compound & symmetry & system & functional & remark & result \\
\hline
CuMoO4 & P-1 & (301) slab, from the bulk band edges & ML-r²SCAN+U & - & VBM depth below vacuum 7.46 eV \\
ZnSb2Se4 & R3m & - & ML-r²SCAN+rVV10 & - & ΔHf -0.36 eV per atom \\
AgNiI2 & R-3m & - & ML-DFT-HSE06 & - & estimated energy gap 1.24 eV \\
EuTa2V & Cm & - & ML-DFT-r2SCAN & - & free-carrier plasma frequency 2.69 eV \\
Sr6N3ClF2 & P-3m1 & - & ML-DFT-r2SCAN & - & me* 0.47 m₀ \\
Tl3Zn9Te3Ir6Pd5 & P-6m2 & - & ML-DFT-r2SCAN & - & estimated energy gap 0.00 eV \\
Ba2OsO3N & Cmcm & - & ML-r²SCAN+rVV10 & - & shear modulus of elasticity 66 GPa \\
SnO2 & Ibam & (310) surface & ML-DFT-r2SCAN & - & surface formation energy 0.87 J/m² \\
MoSe2 monolayer contacted by Pd(110) & - & - & ML-r²SCAN+rVV10 with HSE06 band edges & this method failed a lab check & n-type SBH 0.97 eV \\
a-ZrO2/crystalline Hf3W interface, interfacial oxygen 7 nm⁻² & - & - & ML-DFT-r2SCAN & a learned potential made the glass; this method failed a lab check & effective workfunction Φ_eff 3.51 eV \\
amorphous Sb35Ga31Te34 & - & - & ML-r²SCAN with HSE06's shift & a learned potential made the glass; this method failed a lab check & estimated Tauc-plot optical bandgap 0.52 eV \\
Li4AsPS7 & Pc & (010) slab, from the bulk band edges & ML-DFT-r2SCAN & - & VBM depth below vacuum 6.31 eV \\
Rh6C & P-3m1 & (01-11) slab & ML-DFT-r2SCAN & - & E_vac − EF 5.04 eV \\
amorphous N26Si67C7 (density 3.097 g/cm³) & - & - & ML-r²SCAN+rVV10 & a learned potential made the glass & modulus of elasticity 222 GPa \\
C6H11N2O4P & P-1 & - & ML-DD-RSH-CAM with spin-orbit coupling & - & estimated energy gap 6.93 eV \\
TeSe2 & R-3m & I on Te's site & ML-DD-RSH-CAM & further charges may be stable & trap level Et − Ev (+/0) 0.39 eV \\
Pb5Zr2Ti3O15 & Cmm2 & - & ML-DFT-r2SCAN & - & shear modulus of elasticity 48.2 GPa \\
BaMg2Se3 & Immm & - & ML-r²SCAN+rVV10 & without LO-TO splitting & highest optical phonon frequency at Γ 296 1/cm \\
Cs4RbBr5 & Immm & - & ML-r²SCAN+rVV10 & - & estimated energy gap 4.84 eV \\
Mn2CrCuHg2Se7 & R3m & - & ML-r²SCAN+rVV10 & - & estimated energy gap 0.00 eV \\
Zr9Te2 & I41/amd & - & ML-DFT-r2SCAN & - & estimated energy gap 0.00 eV \\
V(110) on a Hf-terminated HfB2(0001) substrate & - & - & ML-r²SCAN+rVV10 & this method failed a lab check & reversible work per unit area to separate the interface into two free surfaces 4.78 J/m² \\
amorphous Si13Sb4Te83 & - & - & ML-DFT-HSE06 & a learned potential made the glass & estimated energy gap excluding band tails 1.33 eV \\
MoSi2N4 monolayer contacted by TiC(100) & - & - & ML-r²SCAN+rVV10 & - & unrelaxed work of separation W_sep 0.39 J/m² \\
Mg3Fe4Cu8Te3O6 & Cc & - & ML-DFT-r2SCAN & without LO-TO splitting & highest optical phonon frequency at Γ 588 1/cm \\
amorphous Ta56Se39Y5 oxide & - & - & ML-DFT-r2SCAN & a learned potential made the glass & estimated band gap (tail states included) 3.32 eV \\
Mg5NbGa16Ni6 & P4/nmm & - & ML-DFT-PBEsol & - & bulk resistivity at room temperature 29.8 μΩ-cm \\
a-ZrO2/largely disordered Hf3Pt interface, interfacial oxygen 2 nm⁻² & - & - & ML-DFT-r2SCAN & a learned potential made the glass; this method failed a lab check & effective workfunction Φ_eff 3.59 eV \\
monolayer HfSe2 on IrTe2 & - & - & ML-r²SCAN+rVV10 with HSE06 band edges & this method failed a lab check & n-type SBH 0.30 eV \\
Pd(111) on a Pd2Si(10−11) substrate & - & - & ML-r²SCAN+rVV10 & this method failed a lab check & reversible work per unit area to separate the interface into two free surfaces 3.25 J/m² \\
Pt(111) on a BaF2(110) substrate & - & - & ML-r²SCAN+rVV10 with HSE06 band edges & - & n-type SBH 5.12 eV \\
amorphous Fe68Nb13P10Zr9 & - & - & ML-DFT-r2SCAN & a learned potential made the glass & volumetric mass density 7.47 g/cc \\